These calculated values have been blurred a little, so none is exact

m-HfO2, C–C complex (C_O–C_O) / approximate HSE06 (remark: C_O–C_O(+6) may not be converged; C_O–C_O(+4) has rearranged away from the named sites; a level of C_O–C_O may be missing) / (+6/+4) level relative to the valence band maximum 2.14 eV
corundum Al2O3, Al-vacancy-assisted migration of Al-site Zr, 2- charge state / approximate r2SCAN / migration barrier in all three dimensions 2.83 eV